Re(0001)/TiN(100) stack; ML-r2SCAN+rVV10 (remark: this method failed a lab check); work of separation 2.76 J/m²
P4/mcc TaTe4(110) on P63mc BeO(11-20); ML-r2SCAN+rVV10 (remark: this method failed a lab check); work of separation 0.27 J/m²
Ni3Ge(100)/Mg2Si(110) stack; ML-r2SCAN+rVV10 (remark: this method failed a lab check); work of separation 3.42 J/m²
Ta2Se3(10-1)/tetragonal BaTiO3(110) stack; ML-r2SCAN+rVV10 (remark: this method failed a lab check); work of separation 0.67 J/m²
Sb2Te3(0001)/Cu3TaSe4(110) stack; ML-r2SCAN+rVV10 (remark: this method failed a lab check); work of separation 0.43 J/m²
Sb2Te(0001)/La2O2Te(103) stack; ML-r2SCAN+rVV10 (remark: this method failed a lab check); work of separation 0.42 J/m²
Fm-3m CaS(100) on P4/nmm BaZrN2(001); ML-r2SCAN+rVV10 (remark: this method failed a lab check); work of separation 0.75 J/m²
Rb2Se(111)/AgCd2GaS4(100) stack; ML-r2SCAN+rVV10 (remark: this method failed a lab check); work of separation 0.41 J/m²
Ni3S2(10-11)/Si(111) stack; ML-r2SCAN+rVV10 (remark: this method failed a lab check); work of separation 1.98 J/m²
Nb4AlC3(0001)/Dy(0001) stack; ML-r2SCAN+rVV10 (remark: this method failed a lab check); work of separation 3.33 J/m²
HoRh(110)/ScPd3(110) stack; ML-r2SCAN+rVV10 (remark: this method failed a lab check); work of separation 3.52 J/m²
Co2MnSn(110)/CsS(101) stack; ML-r2SCAN+rVV10 (remark: this method failed a lab check); work of separation 0.88 J/m²